Q: What does ML-DFT (r2SCAN) give for Sr₉Ca₃Zr₂SiSn₆ (space group No. 139)?
A: The B_0 is 34.7 GPa.

Q: What does ML-r2SCAN with HSE06 band edges give for O_N in Ca₂Si₅N₈ (space group No. 31) (growth conditions giving the lowest defect formation energy) (remark: further charges may be stable)?
A: The defect formation energy E^f for a mid-gap Fermi level is 0.51 eV.

Q: What does ML-hybrid DFT (HSE06) give for Si_In in indium pyrosilicate (space group No. 227) (remark: further charges may be stable)?
A: The (0/−) acceptor level above the valence band is 4.14 eV.

Task: estimate the ML-HSE06+D3 result for Na₂U₃S₈ (space group No. 12).
Answer: estimated energy band gap 0.80 eV

Task: estimate the ML-r2SCAN+rVV10 result for melt-quenched amorphous Ba₀.₆₇Hf₀.₂₇Zr₀.₀₆O₁.₃₃ (remark: a learned potential made the glass).
Answer: ΔE_form -3.30 eV/atom

Task: estimate the ML-r2SCAN+D3 result for melt-quenched amorphous Ga₀.₀₇Ge₀.₁₉As₀.₀₆Te₀.₃₂S₀.₃₆ (remark: a learned potential made the glass).
Answer: energy of formation per atom -0.17 eV/atom

Q: What does ML-DFT (r2SCAN) give for the (1 0 0) face of Sr₂IrNbO₆ (space group No. 14)?
A: The valence band maximum below the vacuum level is 3.96 eV.

Q: What does ML-DFT (r2SCAN) give for the (1 2̄ 0) face of Gd₂AsO₂Se₂ (space group No. 2)?
A: The valence band maximum below the vacuum level is 4.99 eV.

Task: estimate the ML-r2SCAN+D4 result for Cs₂K₅Na₃PBr₁₃ (space group No. 166).
Answer: B_0 15.9 GPa

Q: What does ML-r2SCAN+rVV10 give for CaPa₂Se₆ (space group No. 12)?
A: The average electron effective mass is 10.7 m_e.

Task: estimate the ML-r2SCAN+rVV10 with HSE06 band edges result for a Cs₂PtC₂(101̄0) [P3̄m1]/WSe₂(0001) [P6₃/mmc] stack.
Answer: valence band offset E_v(Cs₂PtC₂) − E_v(WSe₂) 1.26 eV

Task: estimate the ML-HSE06 + SOC result for Hg0.1875Zn0.8125S0.75Te0.25/ZnSe on GaAs(001) (remark: this method failed a lab check).
Answer: conduction band offset E_c(ZnSe) − E_c(Hg₀.₁₈₇₅Zn₀.₈₁₂₅S₀.₇₅Te₀.₂₅) 0.38 eV

Task: estimate the ML-DFT (r2SCAN) result for the InAlP₂(110)–Mo₃Si interface.
Answer: γ_int 1.42 J m⁻²

Task: estimate the ML-r2SCAN+rVV10 with HSE06 band edges result for a BeS(110) [F4̄3m]/Tb₂O₂Te(101) [I4/mmm] stack (remark: 4f levels left out).
Answer: valence band offset E_v(BeS) − E_v(Tb₂O₂Te) -2.66 eV

Task: estimate the ML-r2SCAN+rVV10 result for bilayer LaCI (remark: this method failed a lab check).
Answer: work of separation W_sep 0.227 J m⁻²

Q: What does ML-r2SCAN+rVV10 give for BiSc3O6 (space group P21/m)?
A: The r2SCAN-BTE orientationally averaged lattice thermal conductivity at 300 K in the isotopically pure limit is 2.90 W/(m·K).